Learned estimates of DFT results for real and hypothetical materials:

[ML-r²SCAN] Lu4GeAs3 [Pm-3m, no. 221]: Fermi-surface rms average of vF = 6.48 ×10⁵ m/s
[ML-r²SCAN] Zr2TaAu [Pmmm]: plasma frequency along the direction where it is lowest = 3.96 eV
[ML-HSE06] (130)-oriented Tb2MgS4 surface [Cmc2_1, no. 36], from the bulk band edges (remark: 4f levels left out): conduction band minimum below the vacuum level = 3.69 eV
[ML-r²SCAN+U] MgCaMnO4 [C2/c, no. 15], temperature: 300 K: lattice thermal conductivity κl in the c direction = 9.5 W/m·K
[ML-r²SCAN+rVV10 with HSE06 band edges] bcc V(100)/cubic CoAl2O4(100) interface (remark: this method failed a lab check): hole Schottky barrier = 2.55 eV
[ML-r²SCAN] La3AlGe3 [C2/m, no. 12]: ρ_calc = 6.07 g cm⁻³
[ML-r²SCAN] Zn5Sn3 [Cmmm, no. 65]: optical reflectivity R at 633 nm = 86.0 %
[ML-r²SCAN+rVV10] (001)-oriented SnSeO4 surface [Pnma, no. 62]: estimated forbidden gap width at the crystal surface = 3.50 eV
[ML-r²SCAN+rVV10 shifted to the HSE06 gap] Se11H14BrNO2 [P-1, no. 2]: direct optical absorption coefficient α at λ = 589 nm = 0.0 per μm
[ML-DD-RSH-CAM] Dy(IO3)3 [P2_1/c, no. 14], fluorine dopant on an oxygen site (F_{O}) (remark: further charges may be stable; 4f levels left out): acceptor level (0/1-) below Ec = 2.39 eV
[ML-r²SCAN] Y2GaNi3Pd9Rh3 [I4/mmm]: figure of merit ρλ along the optimal transport axis = 14.8 ×10⁻¹⁶ Ω m²
[ML-HSE06 + SOC] CdS0.375Se0.5625Te0.0625/InN heterojunction, coherently strained to (001)-oriented InP0.6875Sb0.3125: estimated energy gap of the second layer = 0.504 eV